Estimated by a model fitted to DFT

Fd3̄m HfW₂(111) covered by P6₃/mmc Hf(0001) was studied in ML-predicted r2SCAN+rVV10, where its work of separation per unit area equals 6.35 J/m2.
P3̄m1 BaMg₂Bi₂(0001) covered by Fm3̄m ScSb(100) was studied in ML-predicted r2SCAN+rVV10 (remark: this method failed a lab check: work of separation), where its work of separation per unit area equals 0.85 J/m2.
Within ML-predicted r2SCAN+rVV10, P63/mmc NbSe2(0001) on I41/a SrAu2O4(100) (remark: this method failed a lab check: work of separation) is found to have a work of separation per unit area of 0.69 J/m2.
Within ML-predicted r2SCAN+rVV10, Pnma SrCaSi(100) covered by Cmcm Nb₂B₃(010) (remark: this method failed a lab check: work of separation) is found to have a work of separation per unit area of 1.46 J/m2.
Within ML-predicted r2SCAN+rVV10, Pnma Ca₂Si(100) covered by P6₃/mmc Co(101̄1) (remark: this method failed a lab check: work of separation) is found to have a work of separation per unit area of 2.1 J/m2.
P4/mmm K2PdCl4(001) on Fm-3m K2PdCl6(100) was studied in ML-predicted r2SCAN+rVV10, where its work of separation per unit area equals 0.64 J/m2.
Within ML-predicted r2SCAN+rVV10, Fm3̄m Xe(100) covered by P6/mmm YbSi₂(112̄0) (remark: this method failed a lab check: work of separation) is found to have a work of separation per unit area of 0.21 J/m2.
Within ML-predicted r2SCAN+rVV10, P63/mmc Co(0001) on Fd-3m HfW2(111) is found to have a work of separation per unit area of 4.93 J/m2.
Within ML-predicted r2SCAN+rVV10, Fd3̄m ZnGa₂O₄(100) covered by Im3̄m Cr(100) (remark: this method failed a lab check: work of separation) is found to have a work of separation per unit area of 3.21 J/m2.
I4/mcm CoSn2(101) on Fd-3m YNi2(100) was studied in ML-predicted r2SCAN+rVV10, where its work of separation per unit area equals 2.58 J/m2.
Within ML-predicted r2SCAN+rVV10, Pm-3m ZrRu(100) on Pmn21 AgCd2GaS4(010) (remark: this method failed a lab check: work of separation) is found to have a work of separation per unit area of 2.21 J/m2.
Within ML-predicted r2SCAN+rVV10, Pm-3m Ti3AlC(100) on P4/mbm YB4(100) is found to have a work of separation per unit area of 2.74 J/m2.
Pbcn W₂C(101) covered by P3̄m1 ZrTe₂(0001) was studied in ML-predicted r2SCAN+rVV10, where its work of separation per unit area equals 1.78 J/m2.
F4̄3m GaP(110) covered by Cmcm ScGe(111) was studied in ML-predicted r2SCAN+rVV10 (remark: this method failed a lab check: work of separation), where its work of separation per unit area equals 1.22 J/m2.
I4₁/a SrWO₄(001) covered by P4̄3m Cu₃NbS₄(100) was studied in ML-predicted r2SCAN+rVV10, where its work of separation per unit area equals 0.74 J/m2.
Within ML-predicted r2SCAN+rVV10, I4/mmm WSi₂(110) covered by Pm3̄m TiTc(111) is found to have a work of separation per unit area of 5.08 J/m2.
Within ML-predicted r2SCAN+rVV10, P4/mmm PdHg(101) covered by Pm3̄m TbZn(100) is found to have a work of separation per unit area of 2.78 J/m2.
Within ML-predicted r2SCAN+rVV10, I4/mmm HfH2(101) on P-3m1 Ti2O(10-10) is found to have a work of separation per unit area of 3.57 J/m2.
P6/mmm HfB₂(101̄1) covered by R3̄m Bi(011̄2) was studied in ML-predicted r2SCAN+rVV10, where its work of separation per unit area equals 1.76 J/m2.
I4/mcm Pt₃Ge(101) covered by P6̄2m Pd₂Si(112̄1) was studied in ML-predicted r2SCAN+rVV10, where its work of separation per unit area equals 3.15 J/m2.
I4/mmm SrGa4(112) on P63/mmc Mg(10-10) was studied in ML-predicted r2SCAN+rVV10, where its work of separation per unit area equals 1.28 J/m2.
Pnma LaScO₃(100) covered by Pnma LaLuO₃(100) was studied in ML-predicted r2SCAN+rVV10, where its work of separation per unit area equals 2.84 J/m2.
P2₁2₁2₁ Ag₂GeO₃(001) covered by Pn3̄m SiC₂N₄(110) was studied in ML-predicted r2SCAN+rVV10, where its work of separation per unit area equals 0.73 J/m2.
Within ML-predicted r2SCAN+rVV10, Al(001) on PdSi(011) (remark: this method has passed no lab check, and failed one on pairs that react) is found to have an interface separation energy of 2.25 J/m2.
Within ML-predicted r2SCAN+rVV10, P3₁21 AlPO₄(0001) covered by I4/mmm Sr₄P₂O(101) is found to have a work of separation per unit area of 2.16 J/m2.
Pm3̄m SrMg(100) covered by I4̄ Zr₃Te(110) was studied in ML-predicted r2SCAN+rVV10, where its work of separation per unit area equals 2.13 J/m2.
Within ML-predicted r2SCAN+rVV10, I4/mmm ZrAl3(001) on Fddd TiSi2(001) is found to have a work of separation per unit area of 2.92 J/m2.
Within ML-predicted r2SCAN+rVV10, P6₃/mmc Na₃Sb(0001) covered by Pm3̄m TbZn(100) (remark: this method failed a lab check: work of separation) is found to have a work of separation per unit area of 0.97 J/m2.
Within ML-predicted r2SCAN+rVV10, Fm3̄m Li₂Te(111) covered by P3̄m1 SnSe₂(0001) is found to have a work of separation per unit area of 0.35 J/m2.
Within ML-predicted r2SCAN+rVV10, Pnma Ca₃SiO(110) covered by Pnma PtSi(011) (remark: this method failed a lab check: work of separation) is found to have a work of separation per unit area of 2.07 J/m2.
Pm-3m TiIr3(110) on C2/m Sr2Ru3O10(10-1) was studied in ML-predicted r2SCAN+rVV10, where its work of separation per unit area equals 4.21 J/m2.
Within ML-predicted r2SCAN+rVV10, Fd3̄m Ge(111) covered by Pnma PtSi(101) (remark: this method failed a lab check: work of separation) is found to have a work of separation per unit area of 2.1 J/m2.